ML estimates

Task: estimate the ML-DFT (r2SCAN) result for AgY2NaSe4 (P2/m).
Answer: hole mass 0.64 m_e

Task: estimate the ML-r²SCAN with HSE06 band edges result for interstitial F in CaO (F-43m) (in the growth that favours it most) (remark: further charges may be stable).
Answer: formation energy with Fermi level in mid gap 0.53 eV

Task: estimate the ML-r²SCAN+rVV10 result for monolayer MoSe2 on TiN(110).
Answer: unrelaxed work of separation 1.19 J/m²

Q: What does ML-r²SCAN+rVV10 give for Re(0001) on ZnGa2O4(001) (spinel structure) (remark: this method failed a lab check)?
A: The work of separation is 1.42 J/m².